Machine-learning estimates, not calculations

We ran ML-estimated r2SCAN on W(i)^+6 in Al2O3 in C2/m (θ-phase) and found that its rate-limiting migration barrier is 2.7 eV.